# Properties predicted by machine learning for real and hypothetical materials (not calculations)

According to ML-r²SCAN, Nb32Ir7PdRh40 in P-43m has a plasma frequency of 2.8 eV.

At the ML-r²SCAN level, tetragonal Ba20Si2Sn3Sb5 in I-4m2 (remark: without LO-TO splitting) shows a top optical phonon of 174 cm-1.

According to ML-r²SCAN, tetragonal Zr4CuAl in P4/mcc has a shear modulus of 28 GPa.

At the ML-r2SCAN+rVV10 level, glassy B2O3–BaO–Al2O3 (28 mol% B2O3, 48.5 mol% BaO, 23.5 mol% Al2O3) (remark: a learned potential made the glass) shows a density of 3.8 g/cm³.

At the ML-r²SCAN level, orthorhombic Th4In6As3PN3 in Amm2 shows a bulk modulus of 75 GPa.

At the ML-HSE06 + spin-orbit coupling level, the Zn0.375Cd0.625Se/InAs0.4375P0.5625 interface on a (001) InP substrate (remark: this method failed a lab check) shows an electron barrier from the first layer into the second of -0.1 eV.

At the ML-DD-RSH-CAM level, a Li atom occupying a Hg lattice site (LiHg) in trigonal HgCdTe2 in P3m1 (remark: further charges may be stable) shows a transition level above valence band (0/-1) of 0.0 eV.

At the ML-DD-r2SCANH with spin-orbit coupling level, monoclinic TaPaO5 in Cc shows a predicted band gap of 5.1 eV.